Estimates, from a fitted model

The tabulated ML-estimated energy gap of Ca5Ir0.1Pt1.9O9 (P321) is 1.65 eV.
The tabulated ML-estimated κ_L of Sc0.7Zr0.3NiSn is 6.3 W/m·K.
The tabulated ML-estimated bulk modulus of SiH2 is 9.8 GPa.
The tabulated ML-estimated energy of formation of F6HfNi is -3.3 eV/at..
The tabulated ML-estimated energy gap of Tb3FeLaS7 is 0.55 eV.
The tabulated ML-estimated energy of formation of R-3m SbTe is -0.12 eV/at..
The tabulated ML-estimated volume per atom of Cr3CuO2Se3 is 15.03 Å³.
The tabulated ML-estimated energy gap of La2VNi0.4Co0.6O6 is 0.41 eV.
The tabulated ML-estimated static dielectric constant of CaGd2Ge2O8 is 17.
The tabulated ML-estimated smallest direct gap of KLuO3Zn is 5.45 electronvolts.
The tabulated ML-estimated energy gap of FeIn2S3Se is 1.62 eV.
The tabulated ML-estimated bulk modulus of Ca3GeH4Mg2O14P2 is 85 GPa.
The tabulated ML-estimated energy of formation of Yb0.8NaY0.2F4 is -3.9 eV/at..
The tabulated ML-estimated energy of formation of Pnma Li0.25K0.75ClO4 is -0.70 eV/at..
The tabulated ML-estimated rigidity modulus of Eu2S3 is 39 GPa.
The tabulated ML-estimated energy of formation of CrGe2 is -0.04 eV/at..